Estimated by a model fitted to DFT

- Ag₂F(10-10) on LuTaO₄(11-1): estimated r2SCAN+rVV10 (remark: this method failed a lab check: work of separation) ideal work of separation (W_sep) 0.96 J m⁻²
- PdGa(111) on Bi₂Ru₂O₇(111): estimated r2SCAN+rVV10 ideal work of separation (W_sep) 1.85 J m⁻²
- P-3m1 PtSe2(0001) on P-6m2 NbN(10-11): estimated r2SCAN+rVV10 ideal work of separation (W_sep) 2.08 J m⁻²
- SnO₂(110) on YOF(0001): estimated r2SCAN+rVV10 ideal work of separation (W_sep) 1.09 J m⁻²
- PbBr₂(001) on TiO₂(101) [P4₂/mnm]: estimated r2SCAN+rVV10 ideal work of separation (W_sep) 0.45 J m⁻²
- PaAs(100) on PdCoO₂(01-12): estimated r2SCAN+rVV10 ideal work of separation (W_sep) 2.73 J m⁻²
- Be(0001)/CoSi(001) (FeSi structure) interface: estimated r2SCAN+rVV10 (remark: this method has passed no lab check, and failed one on pairs that react) separation work 3.07 J m⁻²
- Ti₂GaN(0001) on Ta₂AlC(0001): estimated r2SCAN+rVV10 ideal work of separation (W_sep) 5.97 J m⁻²
- SiSe₂(010) on cubic SrZrO₃(110): estimated r2SCAN+rVV10 ideal work of separation (W_sep) 0.36 J m⁻²
- VN(100) on NaCl(100): estimated r2SCAN+rVV10 (remark: this method failed a lab check: work of separation) ideal work of separation (W_sep) 0.37 J m⁻²
- BaNbO₃(100) on AlSb(100): estimated r2SCAN+rVV10 (remark: this method failed a lab check: work of separation) ideal work of separation (W_sep) 1.51 J m⁻²
- Hf₃AlN(001) on Pd₂Si(0001): estimated r2SCAN+rVV10 ideal work of separation (W_sep) 3.68 J m⁻²
- Pm-3m CsCl(110) on F-43m CdS(110): estimated r2SCAN+rVV10 ideal work of separation (W_sep) 0.46 J m⁻²
- Mg(0001)/LaAlO₃(10−10) (rhombohedral perovskite structure) interface: estimated r2SCAN+rVV10 (remark: this method failed a lab check: a work of adhesion's change between two substrates) separation work 0.93 J m⁻²
- MgPd(100) on CrO₂(101): estimated r2SCAN+rVV10 ideal work of separation (W_sep) 3.02 J m⁻²
- Dy(0001) on Sb(01-15): estimated r2SCAN+rVV10 ideal work of separation (W_sep) 1.95 J m⁻²
- rhombohedral CuAlO₂(11-20) on MoSe₂(0001): estimated r2SCAN+rVV10 ideal work of separation (W_sep) 0.5 J m⁻²
- KCl(110) on Xe(110): estimated r2SCAN+rVV10 ideal work of separation (W_sep) 0.13 J m⁻²
- Pd₃Te₂(021) on TaAs(103): estimated r2SCAN+rVV10 ideal work of separation (W_sep) 1.76 J m⁻²
- AlAs(100) on cubic CdS(100): estimated r2SCAN+rVV10 ideal work of separation (W_sep) 2.41 J m⁻²
- Ta(100) on Sc₂C(0001): estimated r2SCAN+rVV10 ideal work of separation (W_sep) 2.56 J m⁻²
- I4/mmm Pt2Si(100) on R-3 CaPtF6(01-12): estimated r2SCAN+rVV10 (remark: this method failed a lab check: work of separation) ideal work of separation (W_sep) 0.7 J m⁻²
- Sn(100) on In2O3(11−20) (corundum structure): estimated r2SCAN+rVV10 (remark: this method failed a lab check: a work of adhesion's change between two substrates) separation work 0.92 J m⁻²
- Sr(001)/RuO₂(100) (rutile structure) interface: estimated r2SCAN+rVV10 (remark: this method has passed no lab check, and failed one on pairs that react) separation work 3.85 J m⁻²